Machine-learning estimates, not calculations

ML-estimated r2SCAN+rVV10 run on P-43m Cu3VSe4(100)/R-3c InF3(10-14) interface finished: work of interfacial separation = 0.5 J m-2
ML-estimated r2SCAN+rVV10 run on Pmmn Cu3Ge(100)/Pm-3m TmTl(111) interface finished: work of interfacial separation = 2.2 J m-2